Machine-learning estimates, not calculations

estimated r2SCAN gives interstitial Cu atoms carrying total charge +1 in Sc2O3 (Ia-3) (bixbyite) a kinetic barrier to long-range diffusion of 0.71 eV. ML-predicted r2SCAN predicts that the +2 state of Si in interstitial configuration in GaSb (zinc-blende) has a migration enthalpy of 0.93 eV. surrogate r2SCAN predicts that interstitial Re, q = +2 in C (Fd-3m) (diamond-cubic) has a migration barrier of 2.51 eV. estimated r2SCAN predicts that Ni_i [+2] in germanium has a migration energy of 0.46 eV. ML-predicted r2SCAN predicts that Br_O + V_O complex carrying total charge +1 in SnO2 (rutile) has a migration barrier of 3.02 eV. ML-predicted r2SCAN predicts that the +1 state of diffusing N interstitials in ZrO2 (monoclinic) has a migration barrier of 2.26 eV. ML-r2SCAN predicts that Ni interstitial, q = +1 in silicon has a long-range migration barrier of 0.18 eV. surrogate HSE06 predicts that Hf_int in the 0 charge state in bulk 2H-WS2 has a rate-limiting migration barrier of 1.58 eV. surrogate r2SCAN predicts that vacancy-assisted Sr on In sites (with V_In) carrying total charge -4 in In2O3 (Ia-3) (bixbyite) has a diffusion barrier of 2.34 eV. estimated HSE06 gives interstitially diffusing Nb carrying total charge 0 in SiC (P63mc) (4H) a long-range migration barrier of 2.36 eV. ML-predicted r2SCAN gives diffusing F interstitials [+1] in Al2O3 (C2/m) (θ-phase) a hopping barrier for long-range diffusion of 1.35 eV. ML-HSE06 predicts that vacancy-assisted Fe on Ti sites (with V_Ti) in charge state -3 in TiO2 (P42/mnm) (rutile) has a kinetic barrier to long-range diffusion of 1.89 eV. surrogate HSE06 gives vacancy-assisted S on Se sites (with V_Se) in charge state +2 in ZnSe (zinc-blende) a diffusion barrier of 1.5 eV. surrogate r2SCAN predicts that vacancy-assisted N on Ti sites (with V_Ti) in Ti (P63/mmc) (hcp) has a migration barrier of 1.5 eV. ML-estimated HSE06 predicts that Be_Ca + V_Ca complex in charge state -2 in CaF2 (fluorite-type) has a long-range migration barrier of 1.31 eV. estimated r2SCAN gives vacancy-mediated Se diffusion in Y2O3 (Ia-3) (bixbyite, on O's site, paired with a vacancy of O, charge 0) a long-range migration barrier of 2.96 eV.